Properties predicted by machine learning:

According to ML-r2SCAN+rVV10 with HSE06 band edges, I4/mmm SnF4(001) on Fd-3m C(110) has a band offset VBM(SnF<sub>4</sub>) − VBM(C) of -3.9 eV.